{"compound": "B7Pd5", "space_group": "C2/m, #12", "system": "B vacancy hopping, path: the easiest", "method": "ML-r2SCAN on a learned potential's paths", "migration energy barrier [eV]": 0.95}
{"compound": "Sr9SnPb2O18", "space_group": "P2_1/c, #14", "system": "Sn vacancy hopping, ion charge: 1, path: the easiest", "method": "ML-r2SCAN on a learned potential's paths", "migration energy barrier [eV]": 2.56}
{"compound": "RaHfAs2", "space_group": "R-3m", "system": "Ra migration by the interstitial mechanism, path: the easiest", "method": "ML-r2SCAN+rVV10 on a learned potential's paths", "migration energy barrier [eV]": 0.55}
{"compound": "YHf3N3", "space_group": "Pnnm, #58", "system": "N vacancy hopping, path: the easiest", "method": "ML-r2SCAN on a learned potential's paths", "migration energy barrier [eV]": 3.08}
{"compound": "Mo3O4", "space_group": "P6_3/m, #176", "system": "O vacancy hopping, path: the easiest", "method": "ML-r2SCAN on a learned potential's paths", "migration energy barrier [eV]": 1.43}
{"compound": "C22H18N4O2S2", "space_group": "P-1", "system": "N migration by the interstitial mechanism, charge: 1, path: the easiest", "method": "ML-HSE06 on a learned potential's paths", "migration energy barrier [eV]": 0.73}
{"compound": "sodium indate", "space_group": "R-3m, #166", "system": "Na vacancy hopping, ion charge: 1, path: the easiest", "method": "ML-r2SCAN on a learned potential's paths", "migration energy barrier [eV]": 0.81}
{"compound": "Ag2CdSiS4", "space_group": "I-42m, #121", "system": "Ag vacancy hopping, ion charge: 1, path: the easiest", "method": "ML-HSE06 on a learned potential's paths", "migration energy barrier [eV]": 0.50}
{"compound": "ordered Mg2Cd0.5Zn0.5PbS4", "space_group": "P-42m, #111", "system": "Mg diffusing interstitially, ion charge: 1, path: the easiest", "method": "ML-HSE06 on a learned potential's paths", "migration energy barrier [eV]": 0.84}
{"compound": "Cu3Pd2RhS5", "space_group": "Pna2_1, #33", "system": "S vacancy hopping, path: the easiest", "method": "ML-r2SCAN on a learned potential's paths", "migration energy barrier [eV]": 1.03}
{"compound": "Ba3Pd2O7", "space_group": "Ccce, #68", "system": "O vacancy hopping, path: the easiest", "method": "ML-r2SCAN on a learned potential's paths", "migration energy barrier [eV]": 1.13}
{"compound": "LiAlSiTe4", "space_group": "Pm", "system": "Te migration by the vacancy mechanism, charge: -2, path: the easiest", "method": "ML-r2SCAN+rVV10 on a learned potential's paths", "migration energy barrier [eV]": 0.90}